Approximate values: calculated results with some random noise added.

For reference, the approximate HSE06 metastable transition level below conduction band (-1/-2) for the F–H complex (F_i–H_i) in alpha-quartz silicon(IV) oxide (P3_221) is about 2.7 eV.
For the binding energy (positive if they attract) (between neutral defects) of Ge on Ga's site next to Ge on Ga's site in wurtzite GaN (P63mc), approximate HSE06 yields about -0.69 eV.
For Ta dissolved in Pd at 600 K, we find the approximate r2SCAN free energy of segregation to grain boundaries to be -0.39 eV.
The approximate r2SCAN value of the segregation energy (from the interior of GaAs) for a substitutional Ge impurity (Al or Ga site) at the Al0.5Ga0.5As/GaAs(001) interface (0.78×10¹⁴/cm²) is about 0.0 eV.
The approximate r2SCAN data give the metastable transition level above valence band (-2/-3) for the Ti–N complex (Ti_Hf–N_i) in baddeleyite-type hafnium(IV) oxide (remark: Ti_Hf–N_i(-3) can rearrange into a lower defect; Ti_Hf–N_i can rearrange into a lower defect) as about 1.86 eV.
The approximate r2SCAN segregation energy per defect for a Σ13(510) grain boundary in Cu, second form, with O in hole 2 is -1.0 eV.
With approximate dielectric-dependent hybrid + spin-orbit coupling, the hole barrier from the first layer into the second for SrZrO3/PbSnO3 grown on PbSnO3(001) is about -1.11 eV.
Within approximate HSE06, the segregation energy (from the interior of GaN) for Bi in place of N at the interface of In0.25Ga0.75N on GaN(0001) (2.85×10¹⁴ per cm²) comes to about -0.71 eV.
Note on the P–vacancy complex (P_Si–V_Si) in Si (elemental silicon) (remark: the host may rearrange around v_Si(-2)): binding energy (positive if they attract) (Fermi level at the conduction band's bottom) with approximate HSE06 is about 1.36 eV.
Entry for WSi2N4 on WSeS: approximate r²SCAN+rVV10 with HSE06 band edges electron barrier from the lower sheet into the upper = about 0.9 eV.
What does approximate r²SCAN+rVV10 with HSE06 band edges give for the valence offset (film less substrate) of CdAs2(100) [I4_122]/AgLaOS(001) [P4/nmm]? 0.16 eV.
